# Machine-learning estimates for known or invented materials

Calculations on CdSe0.3125Te0.6875/CdTe on CdTe(110) with ML-HSE06 with spin–orbit coupling (remark: this method failed a lab check) yield a VBM of CdSe₀.₃₁₂₅Te₀.₆₈₇₅ relative to CdTe of -0.10 eV.
With ML-r2SCAN, we obtain for Zn8Co24C4N3O (P3m1) an elastic shear modulus of 94 GPa.
Calculations on monolayer SnO on NbS2 with ML-r2SCAN+rVV10 yield an ideal work of separation (unrelaxed) of 0.30 J/m2.
Calculations on Cd₁₄Hg₂TeS₁₅(110) surface (P4/mmm, tetragonal) with ML-r2SCAN yield a surface energy σ of 0.34 J/m2.
With ML-r2SCAN+rVV10, we obtain for a Pd(001)/ZrSi(210) (FeB structure) stack (remark: this method failed a lab check) an interfacial cleavage energy of 4.42 J/m2.
Calculations on the Ca₀.₅Pb₀.₅Zr₀.₅Hf₀.₅O₃/SrHfₓTi₁₋ₓO₃ (x = 0.5) interface, coherently strained to (001)-oriented SrTiO₃ with an ML model of a dielectric-dependent hybrid with spin–orbit coupling (remark: this method failed a lab check) yield a VBM of Ca₀.₅Pb₀.₅Zr₀.₅Hf₀.₅O₃ relative to SrHf₀.₅Ti₀.₅O₃ of 1.37 eV.
With ML-r2SCAN+U, we obtain for the cobalt aluminum tin oxide CoAl₂SnO₆ (R3, rhombohedral) (temperature: 300 K) a k_L (no isotope scattering) of 13.3 W m-1 K-1.
With ML-r2SCAN, we obtain for Pt dissolved in Au at 600 K a GB segregation free energy of -0.06 eV.
Calculations on the crystalline ZrC–a-HfSiO₄ interface with ML-r2SCAN (remark: a learned potential made the glass) yield a work of separation W_sep without relaxation of 1.32 J/m2.
Calculations on intermetallic AgZnIn₄ (P4/mmm, tetragonal) with ML-r2SCAN yield an estimated band gap E_g of 0.00 eV.
With ML-r2SCAN+rVV10, we obtain for In₃AsS₆ (R-3, rhombohedral) (remark: without LO-TO splitting) a highest optical phonon frequency at Γ of 352 1/cm.
Calculations on FeZn₂Rb₂Cs₄Br₁₂ (P4₃, tetragonal) with ML-r2SCAN and r2SCAN+rVV10 yield a clamped-ion dielectric permittivity ε(∞) of 3.03.
Calculations on the β-(AlₓGa₁₋ₓ)₂O₃ (x = 0.125)/β-Ga₂O₃ interface, coherently strained to (010)-oriented β-AlGaO₃ with an ML model of a dielectric-dependent hybrid with spin–orbit coupling (remark: this method failed a lab check) yield a VBM of β-Al₀.₂₅Ga₁.₇₅O₃ relative to β-Ga₂O₃ of 0.04 eV.
With ML-r2SCAN, we obtain for InSb2Te (P-3m1) (remark: without LO-TO splitting) a highest optical phonon frequency at Γ of 183 1/cm.
Calculations on HfSc₂CO₂(10-10) surface (P6₃/mmc, hexagonal) with ML-LDA yield an electron work function of 3.30 eV.
With ML-r2SCAN, quasi-harmonic to first order, we obtain for GaFe₄GeRu₂CN (P1, triclinic) an average linear CTE at 300 K (r2SCAN) of 9.6 10⁻⁶/K.